# ML estimates for real and hypothetical materials (not calculations)

Task: estimate the ML-DFT-r2SCAN result for the (001) face of Sr4Ta4O13(O2) (No. 4).
Answer: valence band maximum below the vacuum level 5.51 eV

Task: estimate the ML-r2SCAN+rVV10 with HSE06 band edges result for Ag3Sn (100) [Pmmn] deposited on AgScSe2 (10-10) [P-3m1], fit 2 (remark: this method failed a lab check).
Answer: Schottky barrier Φn 0.68 eV